Estimates for ideal, clean interfaces

estimated r2SCAN+rVV10 predicts that a TiB2(10-12)/HoNiSb(110) junction (remark: this method failed a lab check: work of separation) has an interfacial work of separation of 2.9 J/m².
estimated r2SCAN+rVV10 gives Ca(111) on Si3N4(10−10) (β-silicon nitride structure) (remark: this method failed its lab check) an interfacial work of separation of 1.9 J/m².